Approximate values from a learned model for materials that may not exist.

orthorhombic N$_{2}$NbSm in No. 62 by ML-DFT-r2SCAN (remark: 4f levels left out) -> predicted band gap 0.00 eV
triclinic Al$_{6}$(C$_{3}$H$_{8}$Se$_{6}$)F$_{20}$·2H$_{2}$O in No. 1 by ML-r²SCAN+rVV10 -> shear modulus 17.6 GPa
Zn(10$\bar{1}$0)/single-layer HfSe$_{2}$ by ML-r²SCAN+rVV10 with HSE06 band edges (remark: this method failed a lab check) -> electron barrier 0.24 eV
tetragonal FeMnTa$_{4}$ in No. 129 by ML-DFT-r2SCAN -> predicted band gap 0.00 eV